{"formula": "melt-quenched amorphous Ga19Se38S43", "xc": "ML-r2SCAN+rVV10", "remark": "a learned potential made the glass", "density [g/cm³]": 3.5}
{"formula": "amorphous Si55W25Zr20 oxynitride with 31% N", "xc": "ML-r2SCAN+rVV10", "remark": "a learned potential made the glass", "density [g/cm³]": 4.6}
{"formula": "amorphous As21Sr15Se64", "xc": "ML-r2SCAN+rVV10", "remark": "a learned potential made the glass", "density [g/cm³]": 4.5}
{"formula": "melt-quenched amorphous Si0.81Al0.19O1.293N0.408", "xc": "ML-r2SCAN+rVV10", "remark": "a learned potential made the glass", "density [g/cm³]": 2.6}
{"formula": "melt-quenched amorphous Si36Ge6Se58", "xc": "ML-r2SCAN+rVV10", "remark": "a learned potential made the glass", "density [g/cm³]": 3.4}
{"formula": "melt-quenched amorphous 78Al2O3–22Sc2O3 (mol%)", "xc": "ML-r2SCAN+rVV10", "remark": "a learned potential made the glass", "density [g/cm³]": 3.3}
{"formula": "amorphous Mg35In36Sn29 oxide", "xc": "ML-r2SCAN+rVV10", "remark": "a learned potential made the glass", "density [g/cm³]": 5.8}
{"formula": "amorphous Ta42Se58", "xc": "ML-r2SCAN+rVV10", "remark": "a learned potential made the glass", "density [g/cm³]": 9.0}
{"formula": "melt-quenched amorphous Ta0.85Ca0.15O0.62N1.103", "xc": "ML-r2SCAN+rVV10", "remark": "a learned potential made the glass", "density [g/cm³]": 8.4}
{"formula": "amorphous La87Si9Al4 oxide", "xc": "ML-r2SCAN+rVV10", "remark": "a learned potential made the glass", "density [g/cm³]": 5.9}
{"formula": "melt-quenched amorphous 56.2Ta2O5–43.8TiO2 (mol%)", "xc": "ML-r2SCAN+rVV10", "remark": "a learned potential made the glass", "density [g/cm³]": 6.7}
{"formula": "melt-quenched amorphous 29Al2O3–45.2SiO2–25.8HfO2 (mol%)", "xc": "ML-r2SCAN+rVV10", "remark": "a learned potential made the glass", "density [g/cm³]": 4.2}
{"formula": "amorphous As44Ge40Zn16 oxide", "xc": "ML-r2SCAN+rVV10", "remark": "a learned potential made the glass", "density [g/cm³]": 4.2}
{"formula": "melt-quenched amorphous Hf30As29Te27Se14", "xc": "ML-r2SCAN+rVV10", "remark": "a learned potential made the glass", "density [g/cm³]": 7.5}
{"formula": "melt-quenched amorphous Ca31Te69", "xc": "ML-r2SCAN+rVV10", "remark": "a learned potential made the glass", "density [g/cm³]": 4.8}
{"formula": "melt-quenched amorphous 82.4SnO2–14.1Al2O3–3.5In2O3 (mol%)", "xc": "ML-r2SCAN+rVV10", "remark": "a learned potential made the glass", "density [g/cm³]": 6.0}
{"formula": "melt-quenched amorphous S41Ge20Se39", "xc": "ML-r2SCAN+rVV10", "remark": "a learned potential made the glass", "density [g/cm³]": 3.3}
{"formula": "melt-quenched amorphous Ge48Zn24Te28", "xc": "ML-r2SCAN+rVV10", "remark": "a learned potential made the glass", "density [g/cm³]": 5.4}
{"formula": "melt-quenched amorphous 78.9HfO2–11.1La2O3–10BaO (mol%)", "xc": "ML-r2SCAN+rVV10", "remark": "a learned potential made the glass", "density [g/cm³]": 8.2}
{"formula": "amorphous Al51Ti22Si22C5 oxide", "xc": "ML-r2SCAN+rVV10", "remark": "a learned potential made the glass", "density [g/cm³]": 3.1}
{"formula": "melt-quenched amorphous W28N65Hf7", "xc": "ML-DFT (r2SCAN)", "remark": "a learned potential made the glass", "density [g/cm³]": 10.1}
{"formula": "melt-quenched amorphous Y0.4Si0.36Al0.24O1.328N0.234", "xc": "ML-r2SCAN+rVV10", "remark": "a learned potential made the glass", "density [g/cm³]": 3.9}
{"formula": "melt-quenched amorphous 37.9Bi2O3–55.2ZrO2–6.9TeO2 (mol%)", "xc": "ML-r2SCAN+rVV10", "remark": "a learned potential made the glass", "density [g/cm³]": 7.1}
{"formula": "melt-quenched amorphous 69In2O3–21Ta2O5–10Al2O3 (mol%)", "xc": "ML-r2SCAN+rVV10", "remark": "a learned potential made the glass", "density [g/cm³]": 7.0}